1L-PtS<sub>2</sub>/VN(100) by ML-r2SCAN+rVV10 with HSE06 band edges (remark: this method failed a lab check) -> n-type SBH 0.65 eV
1L-WSe<sub>2</sub>/ZrSiS by ML-r2SCAN+rVV10 with HSE06 band edges (remark: this method failed a lab check) -> n-type SBH 1.35 eV
monolayer ZrSe2 on W(100) by ML-r2SCAN+rVV10 with HSE06 band edges (remark: this method failed a lab check) -> n-type SBH 0.36 eV
1L-WS<sub>2</sub>/Rh(110) by ML-r2SCAN+rVV10 with HSE06 band edges (remark: this method failed a lab check) -> n-type SBH 0.93 eV
monolayer GaTe on W(100) by ML-r2SCAN+rVV10 with HSE06 band edges (remark: this method failed a lab check) -> n-type SBH 1.20 eV
1L-GaS/NiTe<sub>2</sub> by ML-r2SCAN+rVV10 with HSE06 band edges (remark: this method failed a lab check) -> n-type SBH 0.98 eV
1L-PdSe<sub>2</sub>/Co(0001) by ML-r2SCAN+rVV10 with HSE06 band edges (remark: this method failed a lab check) -> n-type SBH 1.05 eV
1L-WSSe (Se side down)/Ag(100) by ML-r2SCAN+rVV10 with HSE06 band edges (remark: this method failed a lab check) -> n-type SBH 0.76 eV
1L-GeSe/Ca<sub>2</sub>N by ML-r2SCAN+rVV10 with HSE06 band edges (remark: this method failed a lab check) -> n-type SBH 0.83 eV
1L-BiOI/Pt(100) by ML-r2SCAN+rVV10 with HSE06 band edges (remark: this method failed a lab check) -> n-type SBH -0.25 eV
1L-SnSe/Tl(10-10) by ML-r2SCAN+rVV10 with HSE06 band edges (remark: this method failed a lab check) -> n-type SBH 0.50 eV
1L-InSe/AuIn<sub>2</sub>(111) by ML-r2SCAN+rVV10 with HSE06 band edges (remark: this method failed a lab check) -> n-type SBH 0.20 eV
1L-SnO/HfSiS by ML-r2SCAN+rVV10 with HSE06 band edges (remark: this method failed a lab check) -> n-type SBH 2.50 eV
1L-HfS<sub>2</sub>/Td-WTe<sub>2</sub> by ML-r2SCAN+rVV10 with HSE06 band edges (remark: this method failed a lab check) -> n-type SBH 0.24 eV
1L-PbI<sub>2</sub>/Pd(111) by ML-r2SCAN+rVV10 with HSE06 band edges (remark: this method failed a lab check) -> n-type SBH 0.66 eV
monolayer α-In2Se3 (tetrahedral In down) on TaN(100) by ML-r2SCAN+rVV10 with HSE06 band edges (remark: this method failed a lab check) -> n-type SBH 0.15 eV
monolayer PtSe2 on NiAl(110) by ML-r2SCAN+rVV10 with HSE06 band edges (remark: this method failed a lab check) -> n-type SBH 1.02 eV
1L-WSSe (S side down)/In(101) by ML-r2SCAN+rVV10 with HSE06 band edges (remark: this method failed a lab check) -> n-type SBH 0.25 eV
1L-HfS<sub>2</sub>/Ru(10-11) by ML-r2SCAN+rVV10 with HSE06 band edges (remark: this method failed a lab check) -> n-type SBH 0.49 eV
1L-WSSe (Se side down)/Nb<sub>2</sub>CS<sub>2</sub> by ML-r2SCAN+rVV10 with HSE06 band edges (remark: this method failed a lab check) -> n-type SBH 1.97 eV
1L-PtTe<sub>2</sub>/Rh(111) by ML-r2SCAN+rVV10 with HSE06 band edges (remark: this method failed a lab check) -> n-type SBH 1.06 eV
1L-BiOCl/W(110) by ML-r2SCAN+rVV10 with HSE06 band edges (remark: this method failed a lab check) -> n-type SBH -0.41 eV
monolayer PtS2 on AuIn2(111) by ML-r2SCAN+rVV10 with HSE06 band edges (remark: this method failed a lab check) -> n-type SBH 0.81 eV
1L-WSSe (Se side down)/VTe<sub>2</sub> by ML-r2SCAN+rVV10 with HSE06 band edges (remark: this method failed a lab check) -> n-type SBH 1.49 eV